Values estimated by a neural network for known or invented materials:

Formula, Space group, Method, Result
"In0.6875Al0.125Ga0.1875As/Hg0.3125Zn0.0625Cd0.625S, (001) orientation, at the in-plane lattice constant of GaSb", -, ML-HSE06+SOC, predicted energy gap of In0.6875Al0.125Ga0.1875As 0.420 eV
monoclinic CdF3, #11, ML-r²SCAN, K/G 2.76